Surrogate-model predictions

{"formula": "cubic Sc2O3", "sg": "Ia-3", "case": "Mg_Sc substitution paired with a Nb_Sc substitution", "xc": "surrogate HSE06", "remark": "shallow levels aren't counted", "transition level above valence band (+2/+1) [eV]": 0.24}
{"formula": "Ga2O3", "case": "Te_int^+2, β-phase", "xc": "estimated r2SCAN", "migration energy [eV]": 0.77}
{"formula": "zinc-blende SiGe", "case": "N_Si substitutional defect paired with the V_Ge defect at nearest-neighbour distance, an ordered alloy", "xc": "ML-HSE06", "binding energy for all-neutral constituents [eV]": 1.68}
{"formula": "tetragonal SrTiO3", "case": "interstitial Fe and Cl at a site normally held by O on neighbouring sites", "xc": "ML-HSE06", "binding energy of the +2 complex [eV]": -0.12}
{"formula": "alpha-Al2O3", "case": "Be substituting for Al immediately neighbouring a single C atom replacing Al", "xc": "ML-HSE06", "binding energy with the Fermi level at mid-gap [eV]": 1.01}
{"formula": "orthorhombic Si2N2O", "case": "P substituting for N paired with La occupying one Si site at nearest-neighbour distance", "xc": "ML-estimated HSE06", "binding energy of the -1 complex [eV]": 0.12}
{"formula": "diamond cubic Si", "case": "Ge on Si's site next to Pt on Si's site", "xc": "ML-predicted HSE06", "remark": "shallow levels aren't counted", "distance of the +2/+1 level below the conduction band [eV]": 1.13}
{"formula": "crystalline InGaZnO4, with Ga and Zn ordered in rows", "case": "nearest-neighbor pair of Fe at a Zn site and substitutional F on the O sublattice", "xc": "surrogate HSE06", "remark": "shallow levels aren't counted", "E_C − ε(+2/+1) [eV]": 1.42}
{"formula": "zinc-blende CdTe", "case": "single Cd vacancy directly beside Y at a site normally held by Cd", "xc": "surrogate HSE06", "remark": "shallow levels aren't counted", "ε(+1/-1) − E_V [eV]": 0.34}
{"formula": "4H-SiC", "case": "complex of substitutional Al on the Si sublattice and substitutional Cl on the C sublattice", "xc": "ML-estimated HSE06", "binding energy (positive if they attract) (Al_Si(-1) + Cl_C(+1) → Al_Si–Cl_C(0)) [eV]": 1.33}
{"formula": "α-quartz SiO2", "sg": "P3221", "case": "1NN complex of the Sr-on-Si substitution with As on the Si sublattice", "xc": "ML-predicted HSE06", "binding energy for all-neutral constituents [eV]": 3.89}
{"formula": "rhombohedral LaAlO3", "case": "Re_La-Sr_La pair", "xc": "ML-estimated HSE06", "remark": "shallow levels aren't counted", "+2/+1 level relative to the VBM [eV]": 1.78}